Properties predicted by machine learning for known or invented materials (not calculations)

Task: estimate the ML-r²SCAN result for the (31-2) surface of Mg11Cu8GeWS20 in C2/m.
Answer: adsorption energy of OOH by r2SCAN 3.2 eV

Q: What does ML-r2SCAN with HSE06's shift give for non-crystalline Si0.77La0.18Zr0.05O1.91 (remark: a learned potential made the glass; this method failed a lab check)?
A: The predicted Tauc gap is 6.3 eV.

Task: estimate the ML-r2SCAN+rVV10 result for a TaO2(100)/LaTe(100) stack (remark: this method failed a lab check).
Answer: work of separation 1.3 J/m²

Q: What does ML-r2SCAN with HSE06 band edges give for the interface between Ni3B and ZnS(001) (remark: this method failed a lab check)?
A: The electron barrier is 1.3 eV.

Task: estimate the ML model of a dielectric-dependent hybrid + spin-orbit coupling result for the junction between β-(AlxIn1−x)2O3 (x = 0.75) and β-(AlxGa1−x)2O3 (x = 0.625) (substrate: β-Ga2O3(001)) (remark: this method failed a lab check).
Answer: hole barrier from the first layer into the second -0.1 eV

Q: What does ML-r2SCAN+rVV10 with HSE06 band edges give for monolayer GeS on In(001) (remark: this method failed a lab check)?
A: The electron barrier is 0.8 eV.

Q: What does ML-HSE06 + spin-orbit coupling give for InP/Hg0.5Zn0.5S0.3125Se0.6875 on InP(110) (remark: this method failed a lab check)?
A: The hole barrier from the first layer into the second is 0.2 eV.

Q: What does ML-r2SCAN+rVV10 give for a Ti3AlN(110)/Sb2Te3(0001) stack (remark: this method failed a lab check)?
A: The work of separation is 2.9 J/m².

Task: estimate the ML-r2SCAN with HSE06 band edges result for a Si-on-B substitution in B5IMg8N10 in Imma (remark: further charges may be stable).
Answer: transition level above valence band (+1/0) 2.2 eV

Task: estimate the ML-r²SCAN result for K2Mo3O12Sn in C2/c.
Answer: bulk modulus 34 GPa

Task: estimate the ML-r²SCAN result for Al10As5P3Sb2 in C2 (temperature: 300).
Answer: mean lattice thermal conductivity with one isotope of each element at 300 K by the Boltzmann equation in r2SCAN 34 W/(m K)

Task: estimate the ML-r2SCAN+rVV10 result for non-crystalline MgO-In2O3-Ga2O3 (20.1 mol% In2O3 and 18.8 mol% Ga2O3, balance MgO) (remark: a learned potential made the glass).
Answer: formation energy -2.3 eV/atom

Q: What does ML-r2SCAN+rVV10 with HSE06 band edges give for 4H SiC(11-20)/MgAl2O4(111)?
A: The valence offset (film less substrate) is 2.6 eV.

Q: What does ML-HSE06 on a learned potential's paths give for migration of the O interstitial in AlInIrO6 in P-31c (ion charge: -2, path: the easiest)?
A: The migration barrier is 1.0 eV.

Q: What does ML-r2SCAN+U and HSE06 give for GaLuNi4O12Pa2 in Cmcm?
A: The static dielectric constant is 17.

Task: estimate the ML model of a dielectric-dependent hybrid + spin-orbit coupling result for the junction between CaTiS3 and KTaxSb1−xO3 (x = 0.25) (substrate: KNbO3(001)) (remark: this method failed a lab check).
Answer: hole barrier from the first layer into the second 0.7 eV

Task: estimate the ML-r²SCAN result for Ba3Ca2O24Sb6Sr4 in P2/c.
Answer: hole mass 4 m_e

Q: What does ML-r2SCAN+rVV10 give for CsI3Li2 in P-4m2?
A: The electron effective mass is 0.4 m_e.

Task: estimate the ML-r²SCAN result for CaTiF6 in R-3 (at 300 K).
Answer: isotopically pure lattice thermal conductivity 1.3 W/(m K)

Task: estimate the ML-r2SCAN with HSE06 band edges result for the interface between HfGe2 and GaP(110) (remark: this method failed a lab check).
Answer: electron barrier 1.2 eV

Task: estimate the ML-r2SCAN with hybrid band edges result for amorphous Ga1O1.29N0.14 on GaN (remark: a learned potential made the glass; this method failed a lab check).
Answer: electron barrier 0.3 eV

Q: What does ML-r2SCAN with HSE06 band edges give for N on O's site in Sr2Bi2O5 in P21/m (remark: further charges may be stable)?
A: The transition level above valence band (+1/0) is 0.8 eV.

Q: What does ML-r²SCAN give for Ag4GeMg3 in R-3m?
A: The plasma frequency is 6.2 eV.

Q: What does ML-r2SCAN+rVV10 give for Cs2LiAsS4 in Fddd?
A: The electron effective mass is 1.2 m_e.